A machine-learned model estimated all of the following values to approximate the stated functional; they are not calculations or measurements. Some random noise has been added.

Note on germanium substituting for Si at the buried interface of La (fcc)-covered Si (110) (remark: an idealized interface): interface segregation energy (lowest-energy interface site minus semiconductor bulk site) with estimated r2SCAN is about -0.09 eV.
The minimum segregation energy (interface minus semiconductor interior, at the most favourable site) obtained with estimated r2SCAN for the aluminum interstitial at the interface that Si (001) forms with a-Y0.6B0.4O1.5 (remark: an idealized interface; a learned potential made the glass) is about -1.5 eV.
In this work, the segregation energy (minimum dopant energy over interface sites minus its energy within the semiconductor) for tin on a host lattice site located at the Ge (111)/BaSi (relaxed from COD 2311051) boundary (remark: an idealized interface) at the estimated r2SCAN level is -0.7 eV.
Method: estimated r2SCAN; property: segregation energy (energy change on moving the dopant from inside the semiconductor to its most stable interface site); structure: antimony occupying one Si site at the boundary between Si (111) and a film of BaGe (remark: an idealized interface); value: -1.1 eV.
The value we adopt for the estimated r2SCAN dopant segregation energy (positive if the dopant prefers the semiconductor interior to every interface site) of an interstitial silver atom at the Ge (001) face beneath a layer of HfSi2 (remark: an idealized interface) is -1.9 eV.
